CaHf2Ge2Pt7Au (space group P4/mbm) by ML-DFT (r2SCAN) -> predicted Eg 0.00 eV
Fr2LiYAs2 (space group Cmce), point defect V(Li) by ML-hybrid DFT (HSE06) (remark: further charges may be stable) -> acceptor ionization energy (−1/0) 0.17 eV
Al2Co (space group I4/mmm), (100) surface plane by ML-DFT (r2SCAN) -> surface formation energy 1.81 J m-2
TaNi15Sb4 (space group P4/mmm), (102) surface plane by an ML model of the study of adsorption in HSE06 (starting from r²SCAN's structures) -> DFT-HSE06 adsorption energy of atomic hydrogen -1.02 eV
amorphous Si–Ti–Sc–O (19.8 at.% Si, 9.2 at.% Ti, 5.1 at.% Sc and 65.8 at.% O) by ML-DFT (r2SCAN) (remark: a learned potential made the glass) -> predicted energy gap including band tails 3.28 eV
AgZn3 (space group P-4m2), (112) surface by ML-DFT (r2SCAN) -> work function 4.39 eV
Sb5RhSe3 (space group Fmm2) by ML-hybrid DFT (HSE06) -> predicted Eg 0.00 eV
BaMg2Sb2 (space group P-3m1), point defect Ag(Mg) by ML-hybrid DFT (HSE06) (remark: further charges may be stable) -> (0/+1) level relative to the valence band maximum 0.01 eV
LaSi on 3C-SiC(110) by ML-DFT (r2SCAN) -> interface energy E_int 1.94 J m-2
Al5C3N (space group P63mc) by ML-hybrid DFT (HSE06) -> high-frequency dielectric constant 6.26
SrHfN2 (space group P4/nmm), (100) surface plane, from the bulk band edges by ML-hybrid DFT (HSE06) -> valence band maximum below the vacuum level 3.47 eV
Ti3Y gate on a-Al2O3, with 7 O/nm² at the interface by ML-DFT (r2SCAN) (remark: a learned potential made the glass; this method failed a lab check) -> effective workfunction Φ_eff 3.21 eV